- LaMgBi$_2$(001) surface (P4/nmm): ML-DFT-r2SCAN E$_{ads}$(H) from r2SCAN -0.1 eV
- Th$_2$InC (P6$_3$/mmc): ML-DFT-r2SCAN shear modulus G 34 GPa
- TlCaF$_3$ (R3m): ML-DFT-r2SCAN hole effective mass 3.2 m_e
- Fm-3m Pt (110)/F-43m AlP (100): ML-r2SCAN+rVV10 (remark: this method failed a lab check) work of interfacial separation 4.0 J/m^2
- Al$_8$Ga$_{16}$PN$_{23}$ (Pm): ML-DFT-HSE06 predicted VBM–CBM gap 3.5 eV
- GaAs (gallium arsenide) (P6$_3$mc), interstitial Ga: ML-r2SCAN+rVV10 with HSE06 band edges (remark: further charges may be stable) (+/0) charge transition level above the VBM 1.4 eV
- a-Fe$_{68}$Co$_{11}$B$_8$Si$_{13}$: ML-DFT-r2SCAN (remark: a learned potential made the glass) mass per unit volume 7.2 g/cc
- Cu$_3$Zn$_3$S$_8$ (R-3m): ML-DFT-r2SCAN predicted VBM–CBM gap 0.0 eV